Estimates for ideal, clean interfaces

SrTiO3 (100) with an In4Se3 (100) overlayer; estimated r²SCAN+rVV10; interfacial work of separation: 0.9 J/m^2
CuInTe2 (110) with a Ti2AlN (0001) overlayer; estimated r²SCAN+rVV10 (remark: this method failed a lab check: work of separation); interfacial work of separation: 2.6 J/m^2